At the ML-r2SCAN meta-GGA level, chalcopyrite GaAgTe$_{2}$ (temperature: 300) shows a mean lattice thermal conductivity with one isotope of each element at 300 K by the Boltzmann equation in r2SCAN of 1.78 W/(m K).

At the ML-r2SCAN meta-GGA level, tetragonal SnPt$_{4}$Ag$_{3}$ (space group I4/mmm, #139) shows an estimated band gap of 0.00 eV.

At the ML-r2SCAN+rVV10 level, orthorhombic YNa$_{5}$O$_{4}$ (space group Pmmn, #59) shows a mean electron effective mass of 0.47 m_e.

According to ML-HSE06+SOC, the Al$_{0.1875}$Ga$_{0.8125}$As$_{0.75}$P$_{0.25}$/Ge$_{0.9375}$Si$_{0.0625}$ interface, coherently strained to (001)-oriented GaAs (remark: this method failed a lab check) has an electron barrier from the first layer into the second of -0.21 eV.

At the ML-r2SCAN+rVV10 level, amorphous Zn41Ge30Si15In14 oxide (remark: a learned potential made the glass) shows a density of 4.83 g/cm³.

At the ML-r2SCAN meta-GGA level, Tl$_{3}$Ir on a-SiO$_{2}$ (remark: a learned potential made the glass; this method failed a lab check) shows an effective work function of 3.69 eV.

According to ML-r2SCAN+rVV10, amorphous Zn58Hf33Ta9 oxide (remark: a learned potential made the glass) has a Young's modulus of 110 GPa.

According to ML-r2SCAN+rVV10, triclinic In$_{15}$Ag$_{16}$GeTe$_{24}$Se$_{8}$ (space group P1, #1) has a formation energy of -0.32 eV/atom.